# Neural-network predictions for materials that may not exist (not first-principles results)

With ML-r²SCAN, we obtain for Al2Ni2SnSb (No. 122) a phonon contribution to the Helmholtz free energy (T = 200 K) of 19 meV per atom.
Calculations on N on O's site in SrCaO2 (I41/amd) (in the growth that favours it most) with ML-r2SCAN with HSE06 band edges (remark: further charges may be stable) yield a formation energy E_f of the defect with charge 0 for a Fermi level at the top of the valence band of 1.0 eV.